A fitted model's guesses for real and hypothetical materials.

Task: estimate the ML-r2SCAN meta-GGA result for orthorhombic TiP2 (space group Fddd, orthorhombic).
Answer: vibrational free energy (1000 K) -241 meV/atom

Task: estimate the ML-r2SCAN meta-GGA result for monoclinic Th2CoS5 (space group C2/c, monoclinic).
Answer: vibrational free energy (1000 K) -379 meV/atom

Task: estimate the ML-r²SCAN+U result for orthorhombic Mn2Ca3O7 (space group Cmc21, orthorhombic).
Answer: vibrational free energy (1000 K) -202 meV/atom

Q: What does ML-r2SCAN meta-GGA give for orthorhombic Ga4CaRaO8 (space group Imm2, orthorhombic)?
A: The vibrational free energy (1000 K) is -245 meV/atom.

Q: What does ML-r²SCAN+rVV10 give for Ba3GeTe (space group Pnma)?
A: The vibrational free energy (1000 K) is -583 meV/atom.

Task: estimate the ML-r²SCAN+rVV10 result for Rb10PdBr11Cl3 (space group R-3m).
Answer: vibrational free energy (1000 K) -561 meV/atom

Q: What does ML-r²SCAN+U give for Li4Cd2Co3Ge2Se4O24 (space group C2/c)?
A: The vibrational free energy (1000 K) is -193 meV/atom.

Q: What does ML-r2SCAN meta-GGA give for trigonal ZrRb2F6 (space group P-3m1, trigonal)?
A: The vibrational free energy (1000 K) is -387 meV/atom.

Task: estimate the ML-r²SCAN+rVV10 result for monoclinic ordered LiInTe1.5S0.5 (space group C2, monoclinic).
Answer: vibrational free energy (1000 K) -436 meV/atom

Task: estimate the ML-r2SCAN meta-GGA result for orthorhombic S7IrO16 (space group Immm, orthorhombic).
Answer: vibrational free energy (1000 K) -189 meV/atom

Q: What does ML-r2SCAN meta-GGA give for Ca3Se2O9 (space group R-3c)?
A: The vibrational free energy (1000 K) is -210 meV/atom.

Q: What does ML-r2SCAN meta-GGA give for orthorhombic CsLuS2O8 (space group Pnna, orthorhombic)?
A: The vibrational free energy (1000 K) is -202 meV/atom.

Q: What does ML-r2SCAN meta-GGA give for monoclinic Mg2F3 (space group C2/c, monoclinic)?
A: The vibrational free energy (1000 K) is -241 meV/atom.

Q: What does ML-r²SCAN+rVV10 give for orthorhombic BiHg2In4ScTe11 (space group Pbcn, orthorhombic)?
A: The vibrational free energy (1000 K) is -557 meV/atom.

Task: estimate the ML-r²SCAN+U result for orthorhombic Mn2HPO3F2 (space group Pnma, orthorhombic).
Answer: vibrational free energy (1000 K) -185 meV/atom

Q: What does ML-r2SCAN meta-GGA give for tetragonal Zn2SiS4 (space group I-42m, tetragonal)?
A: The vibrational free energy (1000 K) is -309 meV/atom.